{"formula": "Mn2NbS6", "sg": "C2/m, No. 12", "xc": "ML-r²SCAN+rVV10", "remark": "without LO-TO splitting", "highest Γ-point phonon frequency [cm-1]": 374}
{"formula": "CsSc2Zr5C8", "sg": "P-6m2, No. 187", "xc": "ML-r²SCAN+rVV10", "predicted electronic band gap [eV]": 0.0}
{"formula": "YIn3 on 4H-SiC(0001)", "xc": "ML-r²SCAN with HSE06 band edges", "remark": "this method failed a lab check", "electron injection barrier [eV]": 1.2}
{"formula": "MnFeRuSn", "sg": "I-4m2, No. 119", "xc": "ML-DFT (r2SCAN)", "formation energy per atom [eV/atom]": 0.0}
{"formula": "Li2CaSiO4", "sg": "P2/m, No. 10", "case": "T/K = 300", "xc": "ML-DFT (r2SCAN)", "lattice thermal conductivity without isotope scattering [W/m-K]": 6}
{"formula": "AuCu", "sg": "P6_3/mmc, No. 194", "case": "(10-11) slab", "xc": "ML-DFT (r2SCAN)", "E_surf [J m-2]": 1.2}
{"formula": "Gd2CoO6", "sg": "P1, No. 1", "xc": "ML-r²SCAN and HSE06", "electronic part of the relative permittivity (εel)": 6.1}
{"formula": "CrTiF6", "sg": "Pca2_1, No. 29", "xc": "ML-r²SCAN+U", "formation energy per atom [eV/atom]": -3.4}